According to ML-r2SCAN, an IrPb/amorphous SiO₂ stack (remark: a learned potential made the glass; this method failed a lab check) has an effective work function of 3.87 eV.
According to ML-r2SCAN, cubic Ra₂ZnIrO₆ (space group Fm3̄m) has a mean electron mass of 1.69 m_e.
According to ML-r2SCAN+rVV10, amorphous Si64Al27Ca9 oxynitride with 15% N (remark: a learned potential made the glass) has a formation energy of -2.75 eV/atom.
According to ML-r2SCAN+rVV10 with HSE06 band edges, YSi₂ (001) (I4₁/amd)/BaGeO₃ (001) (P2₁2₁2₁) (remark: this method failed a lab check) has an electron barrier of 0.75 eV.
According to an ML model of a dielectric-dependent hybrid + spin-orbit coupling, a PbSnO₃/Ca₀.₅Pb₀.₅SnO₃ heterostructure, coherently strained to (001)-oriented AgNbO₃ (remark: this method failed a lab check) has a hole barrier from the first layer into the second of -0.24 eV.
According to ML-r2SCAN, Al₂₃B₃₅Ti₄₂ glass (remark: a learned potential made the glass; the modulus is about 15% above a fully relaxed glass's) has a Young's modulus of 183 GPa.
According to ML-r2SCAN+U and HSE06, monoclinic SrCaCuF₆ (space group C2/c) has an electronic permittivity of 2.07.
According to ML-r2SCAN+rVV10, P-3m1 MgCl2(0001) on P21/c TaON(100) (remark: this method failed a lab check) has a work of separation of 0.24 J/m².
According to ML-r2SCAN, hexagonal SrRh₂Ge₄ (space group P6₃/mmc) has a shear modulus of 37.3 GPa.
According to ML-r2SCAN+rVV10, CoAl (110) in contact with Sb₂O₃ (100) (remark: this method failed a lab check) has a work of separation of 0.59 J/m².
At the ML-r2SCAN level, tetragonal KCuCl₂F (space group I4/mcm) shows an energy of formation of -1.70 eV/atom.
According to ML-r2SCAN, cubic WNiB (space group Im3̄m) has a shear modulus of 164 GPa.